# A fitted model's guesses for possibly hypothetical materials (not simulated directly)

BaFI2In in P4/nmm, tetragonal by ML-DFT (r2SCAN) -> spacing of the two lowest CBs 0.27 eV
Au2VZr2 in I4/mmm, tetragonal by ML-DFT (r2SCAN) -> bulk modulus (K) 133 GPa